# Output of a DFT surrogate for materials that may not exist (not calculations)

crystal & space group & case & theory & result \\
\hline
orthorhombic La4Mn7Cr8CuO30(101) surface & #18 & from the bulk band edges & ML-r2SCAN+U & ionization energy 4.57 eV \\
Na2CeN2 & P-3m1 & - & ML-r2SCAN & mean lattice thermal conductivity with one isotope of each element at 300 K by the Boltzmann equation in r2SCAN 6.0 W/(m K) \\